These calculated values have been blurred a little, so none is exact

| formula | case | theory | remark | result |
|---|---|---|---|---|
| bixbyite In2O3 | Ti at a site normally held by In directly beside C occupying one O site | approximate HSE06 | the host may rearrange around C_O–Ti_In(+5); C_O–Ti_In(+5) may not be converged; the host may rearrange around C_O(+4) | binding energy of the pair in charge state +5 -0.73 eV |
| 4H-SiC | B_C-Mg_Si pair | approximate HSE06 | B_C–Mg_Si(+3) can rearrange into a lower defect; B_C–Mg_Si can rearrange into a lower defect | binding energy (positive if they attract) (B_C(+1) + Mg_Si(+1) + h⁺ → B_C–Mg_Si(+3)) 2.97 eV |